Estimates for ideal, clean interfaces

We ran ML-estimated r2SCAN+rVV10 on a hexagonal MoP(10-10)/rhombohedral Bi2Se3(0001) stack (remark: this method failed a lab check: work of separation) and found that its ideal work of separation is 0.5 J m⁻².
We ran ML-estimated r2SCAN+rVV10 on a cubic ScPt3(100)/hexagonal ZnS(10-10) stack (remark: this method failed a lab check: work of separation) and found that its ideal work of separation is 1.6 J m⁻².
When R-3c LaCuO3(01-12) on Pbcn CaNb2O6(100) is calculated with ML-estimated r2SCAN+rVV10 (remark: this method failed a lab check: work of separation), the ideal work of separation is 1.4 J m⁻².
We ran ML-estimated r2SCAN+rVV10 on a cubic PaAs(100)/cubic Fe3Si(100) stack and found that its ideal work of separation is 3.9 J m⁻².
When Fd-3m LaRu2(110) on P63/mmc AlTi4N3(0001) is calculated with ML-estimated r2SCAN+rVV10, the ideal work of separation is 4.5 J m⁻².
We ran ML-estimated r2SCAN+rVV10 on a tetragonal YPO4(100)/tetragonal HfSiO4(100) stack and found that its ideal work of separation is 2.2 J m⁻².
When an orthorhombic MoP2(111)/orthorhombic Y3Ge4(001) stack is calculated with ML-estimated r2SCAN+rVV10, the ideal work of separation is 2.1 J m⁻².
When a hexagonal Ti2InN(0001)/cubic Rh2P(110) stack is calculated with ML-estimated r2SCAN+rVV10, the ideal work of separation is 4.7 J m⁻².
We ran ML-estimated r2SCAN+rVV10 on a rhombohedral Sr2NI(10-14)/orthorhombic LaScO3(111) stack and found that its ideal work of separation is 1 J m⁻².
When a cubic PrCd(110)/orthorhombic Ag3Sn(100) stack is calculated with ML-estimated r2SCAN+rVV10, the ideal work of separation is 1.9 J m⁻².
We ran ML-estimated r2SCAN+rVV10 on a cubic MgSe(100)/cubic Co3O4(100) stack and found that its ideal work of separation is 1.9 J m⁻².
When a cubic Rh(100)/hexagonal PtSb(10-10) stack is calculated with ML-estimated r2SCAN+rVV10, the ideal work of separation is 3 J m⁻².
When a cubic V3Ge(100)/tetragonal Nb5Se4(100) stack is calculated with ML-estimated r2SCAN+rVV10, the ideal work of separation is 2.4 J m⁻².
We ran ML-estimated r2SCAN+rVV10 on a TiO2(100) (P4_2/mnm)/rhombohedral Ba2PCl(10-14) stack and found that its ideal work of separation is 0.9 J m⁻².
When a Re(0001)/TaN(10−11) (ε-TaN type) stack is calculated with ML-estimated r2SCAN+rVV10 (remark: this method has passed no lab check, and failed one on pairs that react), the ideal work of separation is 3.8 J m⁻².
When a hexagonal Ta4AlC3(0001)/tetragonal NbPd3(101) stack is calculated with ML-estimated r2SCAN+rVV10, the ideal work of separation is 4.5 J m⁻².
We ran ML-estimated r2SCAN+rVV10 on a cubic NdCd(110)/tetragonal NdSF(001) stack (remark: this method failed a lab check: work of separation) and found that its ideal work of separation is 1.4 J m⁻².
We ran ML-estimated r2SCAN+rVV10 on P6/mmm ZrB2(10-11) on Fm-3m LaBi(100) and found that its ideal work of separation is 2 J m⁻².
We ran ML-estimated r2SCAN+rVV10 on a hexagonal NiSb(10-10)/cubic Rh2P(111) stack and found that its ideal work of separation is 1.7 J m⁻².
We ran ML-estimated r2SCAN+rVV10 on P63mc Ru7B3(0001) on P-3m1 Ni2In3(0001) and found that its ideal work of separation is 3.4 J m⁻².
We ran ML-estimated r2SCAN+rVV10 on a Ru(0001)/SiO2(111) (α-cristobalite type) stack (remark: this method failed a lab check: a work of adhesion's change between two substrates) and found that its ideal work of separation is 1 J m⁻².
When a hexagonal Pr(0001)/cubic Si(111) stack is calculated with ML-estimated r2SCAN+rVV10 (remark: this method failed a lab check: work of separation), the ideal work of separation is 3.2 J m⁻².
When a cubic CsH(100)/cubic Cs2ZrCl6(100) stack is calculated with ML-estimated r2SCAN+rVV10, the ideal work of separation is 0.2 J m⁻².
We ran ML-estimated r2SCAN+rVV10 on a hexagonal ScB2(11-20)/hexagonal Zr3Al3C5(0001) stack and found that its ideal work of separation is 2.7 J m⁻².
We ran ML-estimated r2SCAN+rVV10 on RuAl(110) on YAlO3(001) (orthorhombic perovskite structure) (remark: this method failed a lab check: a work of adhesion's change between two substrates) and found that its ideal work of separation is 1.7 J m⁻².
We ran ML-estimated r2SCAN+rVV10 on a cubic Ti3AlN(100)/tetragonal BiOF(001) stack (remark: this method failed a lab check: work of separation) and found that its ideal work of separation is 1.2 J m⁻².
When a hexagonal Cr2AlC(0001)/orthorhombic NiSi(111) stack is calculated with ML-estimated r2SCAN+rVV10, the ideal work of separation is 4.9 J m⁻².
We ran ML-estimated r2SCAN+rVV10 on a cubic Co(100)/tetragonal AuBr(001) stack (remark: this method failed a lab check: work of separation) and found that its ideal work of separation is 0.9 J m⁻².
When a cubic TmAu(111)/rhombohedral Sb2TeSe2(0001) stack is calculated with ML-estimated r2SCAN+rVV10 (remark: this method failed a lab check: work of separation), the ideal work of separation is 1.8 J m⁻².
When an orthorhombic ZrSi2(010)/tetragonal BaNb7O9(001) stack is calculated with ML-estimated r2SCAN+rVV10, the ideal work of separation is 1.9 J m⁻².
We ran ML-estimated r2SCAN+rVV10 on a cubic YB6(110)/cubic Li2Te(110) stack (remark: this method failed a lab check: work of separation) and found that its ideal work of separation is 1.1 J m⁻².
We ran ML-estimated r2SCAN+rVV10 on C2/m NbTe2(20-1) on Pnnm FeP2(010) (remark: this method failed a lab check: work of separation) and found that its ideal work of separation is 0.5 J m⁻².